Calculated results with some random noise added

Q: What does approximate HSE06 give for diffusion of interstitial cobalt in 3C-SiC (q=+1, unpaired electrons: 2)?
A: The migration barrier in all three dimensions is 1.4 eV.

Task: estimate the approximate HSE06 result for the tin–vacancy pair (SnSi–VSi) in diamond cubic Si.
Answer: complex binding energy (neutral pair from neutral constituents, energy released on pairing) 1.58 eV

Q: What does approximate HSE06 give for the cadmium–vacancy complex (CdGa–VGa) in wurtzite GaN (No. 186) (remark: Cd_Ga–v_Ga(+2) can rearrange into a lower defect; the host may rearrange around Cd_Ga–v_Ga(+2); Cd_Ga–v_Ga(+1) can rearrange into a lower defect; the host may rearrange around Cd_Ga–v_Ga(+1); Cd_Ga–v_Ga can rearrange into a lower defect)?
A: The trap level Et − Ev (+2/+1) is 0.99 eV.

Q: What does approximate r2SCAN give for Al migration by the interstitial mechanism in SnO2 (P42/mnm) (rutile, charge +3)?
A: The migration barrier Em in the [0 0 1] direction is 0.63 eV.